Properties predicted by machine learning for materials that may not exist (not first-principles results):

Formula	Space group	Functional	Result
LiNi2Si4	R-3m	ML-DFT-r2SCAN	σ_abs/V for a small spherical nanoparticle in water at λ = 400–700 nm 13 μm²/μm³
Tb2Th3Ge5	Ibam	ML-DFT-r2SCAN	universal anisotropy factor AU 0.4